Estimated by a model fitted to DFT

ML-predicted r²SCAN gives migration of the Fe interstitial in wurtzite beryllium monoxide (2+ charge state) a migration barrier of 1.8 eV.
surrogate r²SCAN gives migration of the Zn interstitial in corundum aluminum(III) oxide (neutral charge state) a migration barrier of 1.52 eV.
surrogate r²SCAN predicts that migration of the F interstitial in ZnSe (zinc monoselenide) (1+ charge state) has a migration barrier of 1 eV.
surrogate r²SCAN predicts that Ru migration by the interstitial mechanism in CdTe (F-43m) (zinc-blende, charge 0) has a migration barrier of 0.77 eV.
estimated r²SCAN gives migration of the Cl interstitial in GaN (gallium mononitride) (3+ charge state) a migration barrier of 1.44 eV.
surrogate r²SCAN gives migration of the Ru interstitial in ordered zinc-blende InGaAs₂ (2+ charge state) a migration barrier of 0.86 eV.
ML-predicted HSE gives migration of the W interstitial in monoclinic zirconium(IV) oxide (4+ charge state) a migration barrier of 2.55 eV.
ML-estimated r²SCAN gives diffusion of Si-site F via Si vacancies in 4H-carborundum (neutral charge state) a migration barrier of 6.45 eV.